# Approximate values from a learned model for possibly hypothetical materials (not first-principles results)

crystal & symmetry & case & functional & result \\
\hline
V₂BeOs₆ & No. 189 & (10-10) slab & ML-BEEF-vdW, on RPBE's structures & S adsorption energy (BEEF-vdW) -2.77 eV \\
NiAl₃Sb₇ & No. 62 & (221) slab & ML-RPBE & DFT-RPBE adsorption energy E_ads of N 0.32 eV \\
Zr₃Sc₄N₈ & No. 166 & (0001) slab & ML-RPBE & DFT-RPBE adsorption energy E_ads of H -0.47 eV \\
LaCoSn & P-62m & (10-11) surface & an ML model of the study of adsorption in HSE06 (starting from r2SCAN's structures) & energy of nitrogen adsorption with the Heyd–Scuseria–Ernzerhof (HSE06) functional -0.96 eV \\
Ti4CrN4 & I4/m & (001) surface & ML-DFT (r2SCAN) & OH adsorption energy using the regularized-restored SCAN (r²SCAN) functional -1.40 eV \\
PtMoNb₂ & No. 123 & (100) slab & an ML model of the study of adsorption in HSE06+D4 (starting from r2SCAN's structures) & energy change on hydrogen adsorption using the HSE06 hybrid functional with Grimme's D4 dispersion -1.07 eV \\
Cr2Ge5 & P-3m1 & (11-20) surface & an ML model of the study of adsorption in HSE06 (starting from r2SCAN+rVV10's structures) & energy of hydrogen adsorption with the Heyd–Scuseria–Ernzerhof (HSE06) functional -0.06 eV \\
CuK₂AsSe₄ & No. 70 & (103) slab & ML-RPBE & DFT-RPBE adsorption energy E_ads of H 0.28 eV \\
Re₂TiHo₂Sr₄O₁₃ & No. 225 & (100) slab & ML-DFT (r2SCAN) & CO adsorption energy using the regularized-restored SCAN (r²SCAN) functional -1.90 eV \\
V₄Au₃Zr & No. 146 & (11-20) slab & an ML model of the study of adsorption in HSE06 (starting from r2SCAN's structures) & HSE06 adsorption energy of CH₃ -0.11 eV \\
Ba6NiZn & P-31c & (3-1-21) surface & ML-RPBE & DFT-RPBE adsorption energy E_ads of C 2.66 eV \\
Sc₄HfSm₂O₁₁ & No. 1 & (110) slab & an ML model of the study of adsorption in HSE06+D4 (starting from r2SCAN's structures) & energy change on fluorine adsorption using the HSE06 hybrid functional with Grimme's D4 dispersion 0.29 eV \\
Mo₆BaTe₃S₃ & No. 174 & (12-30) slab & ML-RPBE & DFT-RPBE adsorption energy E_ads of C 3.80 eV \\
PtPdNi₂Ge₂ & No. 99 & (102) slab & ML-RPBE & DFT-RPBE adsorption energy E_ads of O 0.80 eV \\
SnHgTl₂Te₄ & No. 121 & (110) slab & ML-DFT (r2SCAN) & r²SCAN ΔE_ads(C) 4.80 eV \\
OsAgCa₂O₆ & No. 146 & (2-1-13) slab & ML-BEEF-vdW, on RPBE's structures & H adsorption energy (BEEF-vdW) -1.06 eV \\
MoHfN & No. 129 & (001) slab & ML-RPBE & DFT-RPBE adsorption energy E_ads of N 1.54 eV \\
La8RhPt2 & C2/m & (021) surface & ML-RPBE & DFT-RPBE adsorption energy E_ads of O -3.16 eV \\
TaCu₅O₆ & No. 15 & (100) slab & an ML model of the study of adsorption in HSE06+D4 (starting from r2SCAN's structures) & energy change on hydrogen adsorption using the HSE06 hybrid functional with Grimme's D4 dispersion 0.02 eV \\
SnRhBa & No. 62 & (301) slab & ML-RPBE & DFT-RPBE adsorption energy E_ads of H -0.43 eV \\
Ca4Au3Bi & I4/mmm & (112) surface & an ML model of the study of adsorption in HSE06 (starting from r2SCAN's structures) & energy of hydrogen adsorption with the Heyd–Scuseria–Ernzerhof (HSE06) functional -0.32 eV \\
ZrInAgTe₄ & No. 91 & (110) slab & an ML model of the study of adsorption in HSE06+D4 (starting from r2SCAN's structures) & energy change on sulfur adsorption using the HSE06 hybrid functional with Grimme's D4 dispersion -0.15 eV \\
K7Cr14CoO26 & I-4 & (110) surface & ML-RPBE & DFT-RPBE adsorption energy E_ads of H -0.44 eV \\
ZnSr & No. 9 & (20-1) slab & ML-DFT (r2SCAN) & r²SCAN ΔE_ads(H) -0.54 eV \\